Surrogate-model predictions

SiC in F-43m, N_int(-1), 3C; ML-predicted r2SCAN; migration barrier: 2.43 eV